These notes report only estimates from a machine-learned model of what the named methods would give, not calculations or measurements. Some random noise has been added.

For a system consisting of a pair made of substitutional La and the Cr interstitial (La_Ge–Cr_i) in Ge, the surrogate HSE pair binding energy for neutral defects (positive means attraction) is about 1.98 eV.
The surrogate r²SCAN value of the segregation energy (best interface site versus semiconductor bulk, negative values favour pile-up) for selenium occupying one Si site at the interface of HfN (rock salt) on Si(001) (remark: an idealized interface) is -1.6 eV.
[surrogate HSE] The pair binding energy (positive means attraction) for neutral pair from neutral constituents for the complex formed by Ta on the In site and a missing In atom in indium phosphide is about 1.56 eV.
According to surrogate r²SCAN, the segregation energy per atom (most stable interface position minus a position inside the semiconductor) for the YTe (relaxed from COD 9008769)/Si(111) interface with fluorine at an interstitial site (remark: an idealized interface) equals -3.32 eV.
With surrogate r2SCAN+rVV10, the relaxed adhesion energy (work per area to split the interface, minimized over which surface keeps the impurity) for an overlayer of Au(111) on MoB(112) with 9.5 atoms of boron per square nanometre at the buried interface (remark: this method has passed no lab check, and failed one on pairs that react) is 2.39 J/m^2.
